# A fitted model's guesses for known or invented materials (not first-principles results)

bilayer TaI2 by ML-r²SCAN+rVV10 (remark: this method failed a lab check) → interlayer separation energy 0.255 J m⁻²